Y2AlCo9 (R-3m, rhombohedral) was studied in ML-r2SCAN meta-GGA, where its cohesive energy with spin-orbit coupling equals 4.56 eV/atom.
Within ML-r2SCAN meta-GGA, Li3Cu4CoO8 (C2/m, monoclinic) is found to have a cohesive energy with spin-orbit coupling of 4.17 eV/atom.